| Formula | Symmetry | Functional | Offset of the lowest direct gap above the band gap computed with DD-r²SCANH [eV] |
|---|---|---|---|
| tetragonal AlTiTaO6 | P42nm | ML-DD-r2SCANH with spin-orbit coupling | 0.003 |